A machine-learned model estimated all of the following values to approximate the stated functional; they are not calculations or measurements. Some random noise has been added.

As for Sb at a site normally held by Ge sitting between the Yb3Ge5 film and the Ge(111) surface (remark: an idealized interface), the dopant segregation energy (positive if the dopant prefers the semiconductor interior to every interface site) with ML-estimated r2SCAN comes out at -1.07 eV.
ML-estimated r2SCAN predicts the best-site segregation energy for the Au interstitial at the interface of PtSi (MnP type) on Ge(110) (remark: an idealized interface) to be -2.14 eV.
Here the segregation energy (final minus initial energy as the dopant leaves the semiconductor interior for the best interface site) for the Ni interstitial at the interface between amorphous Ta0.9Nb0.1O2.5 and Si(001) (remark: an idealized interface; a learned potential made the glass) is given by ML-estimated r2SCAN as 0.1 eV.
In the case of one Zn atom in place of a host Ge atom at the boundary between Ge(111) and a film of TiSi (remark: an idealized interface), the interfacial segregation energy (energy at the preferred interface site, taking the semiconductor interior as zero) from ML-estimated r2SCAN is -0.63 eV.
Entry for the V3Ge/Ge(110) interface with a single Si atom replacing Ge (remark: an idealized interface): ML-estimated r2SCAN bulk-to-interface segregation energy = -0.86 eV.
ML-estimated r2SCAN puts the best-site segregation energy for Mg on the Si sublattice at the interface that SiGe3(001) forms with amorphous Tm0.7Al0.3O0.91N0.39 (remark: an idealized interface; a learned potential made the glass) at -0.6 eV.
